Rough figures, taken from calculations and perturbed at random

approximate HSE06 predicts that S on O's site next to Si on Hf's site in monoclinic HfO2 (remark: a level of S_O–Si_Hf may be missing) has a binding energy for E_F pinned at mid-gap of 2.27 eV. approximate HSE06 gives a vacancy on the O site beside a Ti atom occupying a Ga site in monoclinic Ga2O3 a charge-conserving binding energy for Ti_Ga(+1) + v_O(+2) → Ti_Ga–v_O(+3) of -0.94 eV.